Estimates, from a fitted model

Columns: ML-estimated band-gap energy [electron-volts]; ML-estimated ΔH_f [eV per atom]; ML-estimated thermal conductivity [W m⁻¹ K⁻¹]
Te1.96Rb0.04Mo3Se7Br10 (P-1, no. 2) = 1.50 -0.47 0.76
K2PtI0.9Cl5.1 = 1.83 -1.3 0.67
La2Mo0.15W4.85O18 (Pbcn, no. 60) = 3.68 -2.6 1.7
TlBiSb2S6 = 1.39 -0.31 0.63
Ce0.96La0.04Si3N5 = 3.23 -1.5 9
TlLa(TeO3)2 = 3.40 -1.8 1.1
TlInS1.9Se0.1 = 2.40 -0.62 0.66
K2NaYBr6 (P21/c, no. 14) = 5.11 -2.1 0.70